Estimates from a network trained on simulations for materials that may not exist (not simulated directly)

Calculations on SrLaVO5 (C2/c) with ML-r2SCAN+U yield a m_e* of 3.2 m_e.
Calculations on amorphous Si0.08As0.11Te0.73Se0.08 with ML-HSE06 (remark: a learned potential made the glass) yield an estimated E_g (without band tails) of 1.36 eV.
With ML-r²SCAN, we obtain for the (110) surface of Ni3In2Si3O12 (Ia-3d) an ionization energy of 5.97 eV.
With ML-r2SCAN+rVV10, we obtain for a cubic Sc3InN (110)/cubic antiperovskite K3AuO (110) stack (remark: this method failed a lab check) a separation work of 1.64 J/m^2.
Calculations on amorphous Te65Se29Ge6 oxide with ML-r2SCAN+rVV10 (remark: a learned potential made the glass) yield a material density of 5.23 g/cm3.
Calculations on a tetragonal Ca2ZnN2 (001)/cubic CaSnO3 (100) stack with ML-r2SCAN+rVV10 (remark: this method failed a lab check) yield a separation work of 2.06 J/m^2.
With ML-r²SCAN, we obtain for PbTiO4 (10-1) (P2/c, No. 13) an ionization energy of 7.34 eV.
Calculations on Hf2TiSb2 (001) (P4/nmm, No. 129) with ML-r²SCAN yield a specific surface energy of 0.57 J/m^2.
Calculations on Ca2TiO4 (010) (Cmmm, No. 65) with ML-RPBE yield an energy of chlorine adsorption with the revised Perdew–Burke–Ernzerhof (RPBE) functional of 0.25 eV.
Calculations on Sr2CoNbO6 (C2/m, No. 12) with ML-r2SCAN+U yield an estimated bandgap energy of 2.20 eV.
With ML-r²SCAN, we obtain for NaTaBr6 (R-3, No. 148) a m_e* of 2.16 m_e.
Calculations on Re(0001) on YOF(0001) (rhombohedral oxyfluoride structure) with ML-r2SCAN+rVV10 with HSE06 band edges yield a barrier height Φ_Bn of 2.97 eV.
With ML-GGA-PBEsol, we obtain for TiMo15N9 (P4/nmm) a bulk modulus B_0 of 338 GPa.
With ML-HSE06 + SOC, we obtain for In0.0625Ga0.9375As0.625Sb0.375/Al0.0625Ga0.9375As on InP(110) (remark: this method failed a lab check) a valence-band edge of In0.0625Ga0.9375As0.625Sb0.375 above that of Al0.0625Ga0.9375As of 0.25 eV.
With ML-r²SCAN, we obtain for a neutral molybdenum monovacancy in Cr2Mo3O12 (P-421m, No. 113) (Mo-rich regime) a formation enthalpy of 9.85 eV.
Calculations on Cs2AuHCl6 (I4/mmm) with ML-r2SCAN+rVV10 yield a formation enthalpy of -1.33 eV per atom.
Calculations on a film of Hf (0001) on GaN (11−20) (wurtzite structure) with ML-r2SCAN+rVV10 with HSE06 band edges yield a barrier height Φ_Bn of 0.83 eV.
With ML-r²SCAN, we obtain for the (112) surface of Rh5SnB2 (Immm) a hydrogen adsorption energy calculated with the r²SCAN functional of -0.69 eV.
Calculations on a neutral strontium monovacancy in Sr3Dy4Bi2O12 (C2/c, No. 15) (Sr-rich regime) with ML-r²SCAN yield a formation enthalpy of 6.92 eV.
Calculations on Li2Hf3Sc3Ti4Mo4N16 (P1) with ML-r²SCAN yield an estimated bandgap energy of 0.00 eV.
Calculations on Ga2SiO5 (Cmc21, No. 36) with ML-G0W0 with spin-orbit coupling yield an estimated bandgap energy of 6.54 eV.
Calculations on KCo2F12 (P-1, No. 2) with ML-r2SCAN+U+rVV10 yield a m_e* of 11.3 m_e.
Calculations on YBi(PO4)2 (C2/c, No. 15) with ML-r²SCAN yield a valence-band hole effective mass of 2.77 m_e.
Calculations on C5H9NO2 (P212121) with ML-r²SCAN yield a lattice contribution to the thermal conductivity at 300 K (directional average, single isotope per element, r2SCAN + BTE) of 1.47 W/(m·K).
With ML-r2SCAN+rVV10, we obtain for amorphous Ta0.43Ga0.27Ti0.26Nb0.04O2.1 (remark: a learned potential made the glass) a formation energy per atom (E_form) of -2.85 eV per atom.
Calculations on amorphous Ga0.3As0.29Te0.41 with ML-r2SCAN+D3 (remark: a learned potential made the glass) yield an estimated E_g (without band tails) of 1.29 eV.
Calculations on Immm Na2PtO2(001) on Cmce Bi2TeO6(010) with ML-r2SCAN+rVV10 (remark: this method failed a lab check) yield a separation work of 1.13 J/m^2.
With ML-DD-r2SCANH with spin-orbit coupling, we obtain for Ta2H33C27NO5 (Cm) an estimated bandgap energy of 5.27 eV.
With ML-r2SCAN+rVV10 with HSE06 band edges, we obtain for the rhombohedral Ba2NF (01-12)/chalcopyrite-type CuPN2 (101) interface a valence-band edge of Ba2NF above that of CuPN2 of 1.02 eV.
Calculations on Cl3CoF6 (P21/c, No. 14) with ML-r2SCAN+U (remark: without LO-TO splitting) yield a top zone-centre optical mode of 659 cm-1.
With ML-r2SCAN with HSE06 band edges, we obtain for Ho on Li's site in Li2(OH)I (Pnma) (in the growth that favours it most) (remark: further charges may be stable) a formation energy with the Fermi level at midgap of 5.07 eV.
With ML-r2SCAN+U, we obtain for Li2NiSnO4 (Cc, No. 9) a m_e* of 0.44 m_e.